Calculated results with some random noise added

According to approximate r2SCAN, interstitially diffusing Ge in the 0 charge state in HfZrO4 (ordered ferroelectric) has a migration energy (along [0 0 1]) of 1.39 eV. At the approximate HSE06 level, an extra H atom between lattice sites adjacent to the O monovacancy in cubic Y2O3 [Ia-3] shows a reaction energy gain for v_O(+2) + H_i(+1) → v_O–H_i(+3) of -0.48 eV. According to approximate HSE06, the nearest-neighbour pair of a vacant N site and the Be_B substitutional defect in c-BN (remark: Be_B–v_N(-2) has rearranged away from the named sites) has a E(-1/-2) − E_VBM of 5.73 eV. At the approximate HSE06 level, a nearest-neighbor pair of an O vacancy and a Nb atom occupying a Zr site in monoclinic ZrO2 shows a transition level above valence band (-1/-2) of 4.76 eV. According to approximate HSE06, Mg on Hf's site next to Zr on Hf's site in m-HfO2 has a neutral-state association energy of -0.22 eV. At the approximate HSE06 level, C on Al's site next to a vacancy of Al in alpha-Al2O3 shows a thermodynamic charge transition level (-1/-2) from the valence band of 1.92 eV. According to approximate HSE06, an O atom at an interstitial site beside interstitial H in bixbyite In2O3 [Ia-3] has a binding energy for H_i(+1) + O_i(+1) → H_i–O_i(+2) of -0.24 eV. According to approximate HSE06, a complex of a single Sn atom replacing Ga and the Zn vacancy at nearest-neighbour separation in crystalline InGaZnO4, with Ga and Zn ordered in rows (remark: the host may rearrange around v_Zn(0)) has a neutral complex dissociation energy of 1.97 eV. At the approximate HSE06 level, the nearest-neighbour pair of one C atom in place of a host S atom and the Ti-on-Mo substitution in 2H-MoS2 shows a pair binding energy (C_S(0) + Ti_Mo(-2) → C_S–Ti_Mo(-2)) of 0.03 eV. At the approximate HSE06 level, Ga on Si's site next to Sn on Si's site in silicon (remark: Ga_Si–Sn_Si(+1) may not be converged) shows a stabilization energy of the pair in Ga_Si(-1) + Sn_Si(0) + 2 h⁺ → Ga_Si–Sn_Si(+1) of -0.03 eV. According to approximate r2SCAN, the S interstitial carrying total charge 0 in Ge [Fd-3m] (diamond-cubic) has a long-range migration barrier (in all three dimensions) of 0.96 eV. At the approximate r2SCAN level, Ga(Mo) diffusing via V(Mo) in Mo [Im-3m] (bcc) shows a migration energy (in all three dimensions) of 1.74 eV.